# ML estimates for known or invented materials

| Crystal | Symmetry | System | Theory | Work function [eV] |
|---|---|---|---|---|
| Ge2 Tc4 Zr1(201) surface | C2/m | - | ML-GGA-PBEsol | 4.32 |
| B4 Co2 Ta1(114) surface | Immm | - | ML-r2SCAN+D4 | 4.71 |
| As1 Se3 Tm2(0001) surface | P-3m1 | - | ML-r²SCAN | 6.17 |
| Au3 Ir4 Nb24 Sr1(100) surface | Pm-3 | - | ML-r²SCAN | 3.87 |
| Sc2Ge5 | C2/m | (001) surface | ML-r²SCAN | 4.85 |
| Ge5Se6 | C2/m | (100) surface | ML-r2SCAN+rVV10 | 5.05 |
| Fe1 Hf22 Sr2 Zn2(311) surface | Cmm2 | - | ML-r²SCAN | 3.34 |
| B1 Nb2 Zn6(110) surface | Fm-3m | - | ML-r2SCAN+rVV10 | 4.46 |